# Approximate values from a learned model (not simulated directly)

ML-r²SCAN with HSE06 band edges run on MgAg/Si(110) interface, with segregated Be (remark: this method failed a lab check) finished: φBn = 0.59 eV